* Pd (111) coating on Ti-terminated CaTiO3 (010) (orthorhombic perovskite structure): ML-r2SCAN+rVV10 (remark: this method failed a lab check) W_ad (capped at 2γ_metal) 1.37 J/m²
* MgAl2S4 (Pnma), strontium replacing magnesium (Sr_Mg): ML-HSE06 hybrid DFT (remark: further charges may be stable) (+1/0) donor level below the conduction band 3.68 eV
* Ti5Pd5Cu2 (C2/m): ML-r2SCAN meta-GGA CIE 1976 lightness 77.2
* SrMgPt2Al (I-4m2): ML-r2SCAN meta-GGA interband imaginary permittivity ε″ at 1.25 eV 22.1
* a-Zn–Ga–W–Ge–O (12.1 at.% Zn, 10.6 at.% Ga, 7.7 at.% W, 6.2 at.% Ge and 63.4 at.% O): ML-r2SCAN with HSE06's shift (remark: a learned potential made the glass; this method failed a lab check) index of refraction at 633 nm 1.883
* Sc6MgNb3O18 (P1): ML-r2SCAN shifted to the HSE06 gap zero-frequency electronic refractive index 2.25
* AgMo5Cr4 (P4/mmm): ML-r2SCAN meta-GGA hydrostatic bulk modulus 185 GPa
* Zr4GaN2 (Cmcm): ML-r2SCAN+rVV10 C11 298 GPa
* Co2(PtO3)F2 (Pnma), for T = 300 K: ML-r2SCAN+U median mean free path of heat-carrying phonons 42 nm
* Sr4Al6TeSe3O9 (P-1), at 300 K: ML-r2SCAN meta-GGA frequency at which the normalised accumulated lattice thermal conductivity reaches 50% 47.2 cm^-1
* hexagonal TaB2 (10-12) on top of hexagonal WSe2 (0001): ML-r2SCAN+rVV10 interface dipole barrier -0.03 eV
* Ra2Cu(AsO4)2 (C2/m): ML-r2SCAN shifted to the HSE06 gap zero-frequency electronic refractive index 1.69